Surrogate-model predictions

A silicon–scandium defect pair (SiO–ScTi) in anatase TiO2 [I4_1/amd] was studied in ML-HSE06 (remark: shallow levels aren't counted), where its (-1/+1) charge transition level above the VBM equals 3.15 eV.

A fluorine–tungsten defect pair (F_i–W_La) in A-type La2O3 was studied in surrogate HSE06, where its binding energy Eb (positive means attraction) for (W_La–F_i)^• formed from W_La^•• + F_i′ equals 0.67 eV.

Within ML-estimated HSE06, a calcium–arsenic defect pair (CaHf–AsHf) in m-HfO2 is found to have a binding energy Eb (positive means attraction) for (As_Hf–Ca_Hf)′′′′′ formed from As_Hf′′′ + Ca_Hf′′ of -0.94 eV.

A lithium–fluorine defect pair (Li_i–F_i) in zinc-blende CdTe [F-43m] was studied in ML-estimated HSE06, where its binding energy Eb (positive means attraction) for neutral defects equals 1.81 eV.

A magnesium–cadmium defect pair (MgGe–CdSi) in zinc-blende Si0.5Ge0.5 (an ordered alloy) was studied in ML-HSE06 (remark: shallow levels aren't counted), where its (-2/-1) charge transition level below the CBM equals 0.51 eV.

Within estimated HSE06, Mo on Be's site next to Na on Be's site in wurtzite BeO [P63mc] is found to have a binding energy Eb (positive means attraction) for (Mo_Be–Na_Be)′′ formed from Mo_Be′ + Na_Be′ of -0.22 eV.

Interstitial Cl next to interstitial Cl in C [Fd-3m] was studied in ML-predicted HSE06, where its binding energy Eb (positive means attraction) for neutral defects equals 2.2 eV.

A zirconium–silicon defect pair (ZrAl–SiO) in sapphire (Al2O3) was studied in surrogate HSE06, where its binding energy Eb (positive means attraction) for Fermi level in the middle of the gap equals 1.17 eV.

A tungsten–tantalum defect pair (WMo–TaMo) in 2H-MoS2 was studied in ML-HSE06, where its binding energy Eb (positive means attraction) for neutral defects equals -0.13 eV.

Within estimated HSE06, Re on Zr's site next to Se on O's site in monoclinic ZrO2 [P21/c] (remark: shallow levels aren't counted) is found to have a (+2/+3) charge transition level above the VBM of 2.24 eV.

Within ML-HSE06, diffusion of the Y_C-Va_C complex in 3C-SiC (q=+3) is found to have a migration barrier of 5.88 eV.

Within ML-estimated HSE06, a selenium–germanium defect pair (SeAs–GeGa) in ZB GaAs (remark: shallow levels aren't counted) is found to have a (0/+2) charge transition level above the VBM of 1.04 eV.